# Approximate values from a learned model for known or invented materials (not simulated directly)

BiInTeS2 (P21/m), N on Te's site, in the growth that favours it most by ML-r2SCAN+rVV10 with HSE06 band edges (remark: further charges may be stable) -> E$_{form}$ (E$_{F}$ at midgap) 2.85 eV
aluminum lanthanum boron oxynitride glass (La/(Al+La+B) = 0.33, B/(Al+La+B) = 0.06, N/(N+O) = 0.29) by ML-r2SCAN with HSE06's shift (remark: a learned potential made the glass; this method failed a lab check) -> predicted optical band gap E$_{g}$ from the Tauc plot 4.24 eV
Mg$_{3}$P$_{4}$W (0001) (P-3) by ML-r2SCAN+rVV10 -> electron work function 4.32 eV
Ag$_{5}$In$_{2}$La (I4/mmm) by ML-r2SCAN -> intraband plasma frequency 4.62 eV
a-SiO$_{2}$/(Ho,Ta)O$_{x}$/a-HfO$_{2}$ (Ho:Ta = 50:50 in the interlayer) by ML-r2SCAN (remark: a learned potential made the glass; this method failed a lab check; the HfO2 is largely crystalline) -> ΔV$_{T}$ -0.150 V
C$_{34}$H$_{30}$F$_{4}$O$_{2}$ (P-62c) by ML-r2SCAN+rVV10 -> heat of formation -0.18 eV per atom
hexagonal C(0001) contact on trigonal Ge$_{2}$As$_{2}$Te$_{5}$(0001) by ML-r2SCAN+rVV10 with HSE06 band edges (remark: this method failed a lab check) -> Schottky barrier Φ$_{n}$ 0.17 eV
AlSb$_{3}$SiZn (Cm) by ML-r2SCAN -> static ε$_{r}$ 14.1
Ag$_{4}$CuSb$_{2}$ (R-3m) by ML-r2SCAN -> heat of formation 0.08 eV per atom
orthorhombic CaZrO$_{3}$(001)/cubic BeTe(110) heterojunction by ML-r2SCAN+rVV10 with HSE06 band edges -> hole barrier from CaZrO$_{3}$ into BeTe -3.60 eV
Ti$_{0.82}$P$_{0.18}$O$_{2.09}$ glass by ML-r2SCAN (remark: a learned potential made the glass) -> static dielectric constant 21.6
Ba3Ge12Te4Pd8 (I4/mmm) by ML-r2SCAN -> predicted E$_{gap}$ 0.00 eV
O$_{12}$Tl$_{2}$W$_{3}$ (C2/c), at 300 K by ML-r2SCAN+U -> isotopically pure κ$_{ph}$ 1.47 W/mK
YHfNbO6 (Pna21) by ML-HSE06 -> static ε$_{r}$ 24.3
amorphous B15Ga81Se4 by ML-r2SCAN+rVV10 (remark: a learned potential made the glass) -> dens. 5.56 g/cm^3
W$_{0.34}$Zr$_{0.31}$Sn$_{0.2}$Nb$_{0.15}$O$_{2.415}$ glass by ML-r2SCAN with HSE06's shift (remark: a learned potential made the glass; this method failed a lab check) -> predicted optical band gap E$_{g}$ from the Tauc plot 4.07 eV